1. a-TiO2-Al2O3-ZnO-Na2O (15.7 mol% ZnO, 9.6 mol% Al2O3 and 2.8 mol% Na2O, balance TiO2): ML-r²SCAN+rVV10 (remark: a learned potential made the glass) density 3.94 g/cm³
2. a-Sc2O3-Al2O3 (41 mol% Al2O3, balance Sc2O3): ML-r²SCAN+rVV10 (remark: a learned potential made the glass) density 3.57 g/cm³